Properties predicted by machine learning for known or invented materials

Zn0.3125Mg0.6875S0.9375Te0.0625/Si0.71875Ge0.28125 on Si(001) by ML-HSE06 + SOC (remark: this method failed a lab check) -> band offset CBM(Si₀.₇₁₈₇₅Ge₀.₂₈₁₂₅) − CBM(Zn₀.₃₁₂₅Mg₀.₆₈₇₅S₀.₉₃₇₅Te₀.₀₆₂₅) -0.32 eV
Si0.1875Ge0.8125/Sn0.5Ge0.5 on Si0.375Ge0.625(001) by ML-HSE06 + SOC (remark: this method failed a lab check) -> band offset CBM(Sn₀.₅Ge₀.₅) − CBM(Si₀.₁₈₇₅Ge₀.₈₁₂₅) -0.23 eV
MgSe/In0.1875Al0.8125As on InP(001) by ML-HSE06 + SOC (remark: this method failed a lab check) -> band offset CBM(In₀.₁₈₇₅Al₀.₈₁₂₅As) − CBM(MgSe) -0.13 eV
junction between AlAs₀.₁₂₅Sb₀.₈₇₅ and GaAs₀.₈₁₂₅Sb₀.₁₈₇₅, coherently strained to (110)-oriented InP by ML-HSE06 + SOC (remark: this method failed a lab check) -> band offset CBM(GaAs₀.₈₁₂₅Sb₀.₁₈₇₅) − CBM(AlAs₀.₁₂₅Sb₀.₈₇₅) -0.58 eV
junction between In₀.₁₂₅Ga₀.₈₇₅Sb and In₀.₂₅Ga₀.₇₅Sb, coherently strained to (001)-oriented In₀.₃₁₂₅Ga₀.₆₈₇₅Sb by ML-HSE06 + SOC (remark: this method failed a lab check) -> band offset CBM(In₀.₂₅Ga₀.₇₅Sb) − CBM(In₀.₁₂₅Ga₀.₈₇₅Sb) 0.00 eV
Zn0.3125Cd0.6875Se/In0.8125Ga0.1875As0.1875P0.8125 on InP(001) by ML-HSE06 + SOC (remark: this method failed a lab check) -> band offset CBM(In₀.₈₁₂₅Ga₀.₁₈₇₅As₀.₁₈₇₅P₀.₈₁₂₅) − CBM(Zn₀.₃₁₂₅Cd₀.₆₈₇₅Se) 0.11 eV
junction between Si₀.₉₆₈₇₅Ge₀.₀₃₁₂₅ and Si₀.₄₀₆₂₅Ge₀.₅₉₃₇₅, coherently strained to (001)-oriented GaAs by ML-HSE06 + SOC (remark: this method failed a lab check) -> band offset CBM(Si₀.₄₀₆₂₅Ge₀.₅₉₃₇₅) − CBM(Si₀.₉₆₈₇₅Ge₀.₀₃₁₂₅) 0.50 eV
junction between AlAs and InP, coherently strained to (110)-oriented GaAs by ML-HSE06 + SOC (remark: this method failed a lab check) -> band offset CBM(InP) − CBM(AlAs) -0.25 eV
junction between Hg₀.₂₅Zn₀.₅₆₂₅Cd₀.₁₈₇₅Se₀.₄₃₇₅Te₀.₅₆₂₅ and AlSb, coherently strained to (001)-oriented GaSb by ML-HSE06 + SOC (remark: this method failed a lab check) -> band offset CBM(AlSb) − CBM(Hg₀.₂₅Zn₀.₅₆₂₅Cd₀.₁₈₇₅Se₀.₄₃₇₅Te₀.₅₆₂₅) 0.91 eV
junction between In₀.₃₁₂₅Ga₀.₆₈₇₅As and In₀.₀₆₂₅Al₀.₉₃₇₅P, coherently strained to (001)-oriented GaAs by ML-HSE06 + SOC (remark: this method failed a lab check) -> band offset CBM(In₀.₀₆₂₅Al₀.₉₃₇₅P) − CBM(In₀.₃₁₂₅Ga₀.₆₈₇₅As) 0.05 eV
In0.9375Al0.0625As0.875Sb0.125/In0.3125Al0.1875Ga0.5As0.4375Sb0.5625 on InAs0.625P0.375(001) by ML-HSE06 + SOC (remark: this method failed a lab check) -> band offset CBM(In₀.₃₁₂₅Al₀.₁₈₇₅Ga₀.₅As₀.₄₃₇₅Sb₀.₅₆₂₅) − CBM(In₀.₉₃₇₅Al₀.₀₆₂₅As₀.₈₇₅Sb₀.₁₂₅) 0.60 eV
junction between GaAs₀.₁₈₇₅Sb₀.₈₁₂₅ and In₀.₅Al₀.₅As₀.₁₈₇₅Sb₀.₈₁₂₅, coherently strained to (001)-oriented AlAs₀.₁₈₇₅Sb₀.₈₁₂₅ by ML-HSE06 + SOC (remark: this method failed a lab check) -> band offset CBM(In₀.₅Al₀.₅As₀.₁₈₇₅Sb₀.₈₁₂₅) − CBM(GaAs₀.₁₈₇₅Sb₀.₈₁₂₅) 0.42 eV